Machine-learning estimates, not calculations

* Pm-3m YZn(110) on R-3m BaSiF6(10-10): ML-estimated r2SCAN+rVV10 (remark: this method failed a lab check: work of separation) W_sep 0.53 J/m^2
* B2 HoRh(110)/orthorhombic LaInO3(100): ML-estimated r2SCAN+rVV10 (remark: this method failed a lab check: work of separation) W_sep 2.43 J/m^2
* scheelite CaWO4(001)/orthorhombic AlGaN2(100) [wurtzite (11-20)]: ML-estimated r2SCAN+rVV10 W_sep 2.36 J/m^2
* cubic Li2AgSb(110)/orthorhombic SrSnO3(001): ML-estimated r2SCAN+rVV10 W_sep 1.18 J/m^2
* Pm-3m TmAu(100) on P4/mmm TiAlN2(001) [rock salt (100)]: ML-estimated r2SCAN+rVV10 W_sep 2.35 J/m^2
* cubic TbHg(100)/rock-salt LiH(100): ML-estimated r2SCAN+rVV10 (remark: this method failed a lab check: work of separation) W_sep 0.86 J/m^2
* tetragonal BiOI(001)/cubic KCl(100): ML-estimated r2SCAN+rVV10 W_sep 0.18 J/m^2
* P63/mcm Nb5N6(0001) on Pnma CoB(001): ML-estimated r2SCAN+rVV10 W_sep 2.82 J/m^2
* Cmcm AgCuS(110) on Fd-3m Ge(110): ML-estimated r2SCAN+rVV10 W_sep 1.13 J/m^2
* trigonal CaCd2P2(0001)/trigonal Ac2O3(0001): ML-estimated r2SCAN+rVV10 W_sep 1.24 J/m^2
* Im-3m Cr(100) on Cmcm ScGe(111): ML-estimated r2SCAN+rVV10 W_sep 2.24 J/m^2
* MAX-phase Ti2GaN(0001)/monoclinic ScNbO4(110): ML-estimated r2SCAN+rVV10 (remark: this method failed a lab check: work of separation) W_sep 2.76 J/m^2
* P6222 TaGe2(10-10) on Pm-3m HoRh(100): ML-estimated r2SCAN+rVV10 W_sep 3.91 J/m^2
* body-centered tetragonal In(101)/orthorhombic Pd3Te2(010): ML-estimated r2SCAN+rVV10 W_sep 1.75 J/m^2
* Ru(0001) bonded to BN(110) (zinc blende type): ML-estimated r2SCAN+rVV10 (remark: this method failed its lab check) W_sep 2.07 J/m^2
* cubic ZrRu(110)/hexagonal PbI2(0001): ML-estimated r2SCAN+rVV10 (remark: this method failed a lab check: work of separation) W_sep 1.24 J/m^2
* orthorhombic YGe(001)/orthorhombic ZrSi(010): ML-estimated r2SCAN+rVV10 W_sep 1.91 J/m^2
* Pm-3n W(110) on Fm-3m Co2FeAl(111): ML-estimated r2SCAN+rVV10 W_sep 5.12 J/m^2
* Immm Ti3B4(001) on I-42m V3S(101): ML-estimated r2SCAN+rVV10 W_sep 4.07 J/m^2
* hexagonal LaCu2(0001)/fcc Pt(111): ML-estimated r2SCAN+rVV10 W_sep 4.04 J/m^2
* hcp Os(10-11)/tetragonal CuAl2(110): ML-estimated r2SCAN+rVV10 W_sep 4.82 J/m^2
* tetragonal TaTe4(100)/monoclinic Cu2GeSe3(010): ML-estimated r2SCAN+rVV10 (remark: this method failed a lab check: work of separation) W_sep 0.34 J/m^2
* monoclinic Ta6S(001)/rhombohedral CaPtF6(01-12): ML-estimated r2SCAN+rVV10 (remark: this method failed a lab check: work of separation) W_sep 4.35 J/m^2
* antifluorite Rh2P(100)/trigonal Ta2C(01-11): ML-estimated r2SCAN+rVV10 W_sep 5.18 J/m^2